Surrogate-model predictions (not first-principles results).

ML-r2SCAN run on AgSr2InS4 (Pmn21, No. 31), (0 1 0)-oriented surface finished: ionization energy = 5.19 eV
ML-r²SCAN+rVV10 with HSE06 band edges run on In7GaP8 (F-43m, No. 216), P antisite on the In site (remark: further charges may be stable) finished: transition level above valence band (+1/0) = 1.13 eV
ML-HSE06 run on La2SnS5 (Pbam, No. 55), Ni-for-Sn substitution (remark: further charges may be stable) finished: transition level above valence band (+1/0) = 0.01 eV
ML-r²SCAN+rVV10 run on amorphous Bi33Ta29In23Hf15 oxide (remark: a learned potential made the glass) finished: density = 8.23 g/cm³
ML-r2SCAN run on Rh2TeAu (R3m, No. 160) finished: bulk modulus = 141 GPa
ML-r2SCAN run on amorphous SiO2/HfO2 with a mixed-oxide dipole layer (50% Nb, 50% Ce) (remark: a learned potential made the glass; this method failed a lab check; the HfO2 is largely crystalline) finished: threshold shift = -0.432 V
an ML model of an optimally tuned hybrid with spin-orbit coupling run on K4Hf5O12 (P-3m1) finished: estimated band gap = 5.70 eV
ML-r²SCAN+rVV10 with HSE06 band edges run on Sr4As2O (I4/mmm), Tb on Sr's site (remark: further charges may be stable; 4f levels left out) finished: transition level above valence band (+1/0) = 1.86 eV
ML-r²SCAN+rVV10 with HSE06 band edges run on double perovskite Ca3WO6 (010) deposited on spinel ZnAl2S4 (100), lattice match 2 finished: valence offset (film less substrate) = -1.73 eV
ML-HSE06 run on KLaS4 (P4/nbm, No. 125) finished: estimated band gap = 2.28 eV
ML-r²SCAN+U run on Na2NiF4 (Pbam, No. 55) finished: mean electron effective mass = 12.3 m_e
ML-r2SCAN run on AgIn2GaO5 (P-6m2, No. 187) finished: static dielectric constant = 9.7
ML-HSE06 run on KMg(NH2)3 (P21/c, No. 14) finished: electronic permittivity = 2.47
ML-r2SCAN run on FeGe2TeAs3 (P-1, No. 2), (0 1 0)-oriented surface finished: ionization energy = 4.97 eV
ML-r2SCAN run on MgAg2Zn (Imm2) finished: plasma frequency = 8.06 eV
ML-r2SCAN run on film of Ru3Ga on HfO2 (remark: a learned potential made the glass) finished: unrelaxed work of separation = 1.57 J/m²